# Machine-learning estimates for real and hypothetical materials (not simulated directly)

* orthorhombic V4Zn3FeO12 (vanadium zinc iron oxide) (Pbcm, orthorhombic): ML-DFT-HSE06 estimated E_gap 1.82 eV